# Properties predicted by machine learning for real and hypothetical materials (not first-principles results)

NdTlO₂ (space group R-3m, rhombohedral) | ML-r²SCAN | hole density of states mass 0.9 m_e
Rb2CeUN4 (space group P2/m) | ML-r2SCAN shifted to the HSE06 gap | onset of direct absorption at 1 per μm 2.7 eV
Pd₃La₂Sb₂As (space group Immm, orthorhombic) | ML-r²SCAN | resistivity times mean free path along worst axis 55 ×10⁻¹⁶ Ω m²
FrGe₂N₃ (space group Cmc2₁, orthorhombic), at T = 300 K | ML-r²SCAN | frequency below which heat is carried (50%) 53 cm-1